Estimates for ideal, clean interfaces

| compound | functional | remark | work of interfacial separation [J/m^2] |
|---|---|---|---|
| orthorhombic Mo₂C (010)/orthorhombic TlAgTe (100) interface | ML-r²SCAN+rVV10 | this method failed a lab check: work of separation | 1.78 |